Estimated by a model fitted to DFT

Crystal & System & Method & Remark & Transition level below conduction band (-2/-3) [eV] \\
\hline
4H-silicon carbide & Si monovacancy next to Li at an interstitial site & ML-estimated HSE & shallow levels aren't counted & 0.7 \\